Machine-learning estimates for possibly hypothetical materials (not simulated directly):

TiAl(101) on NiGe(011) (MnP structure) was studied in ML-r2SCAN+rVV10 (remark: this method failed a lab check), where its work of separation W$_{sep}$ equals 2.9 J m⁻².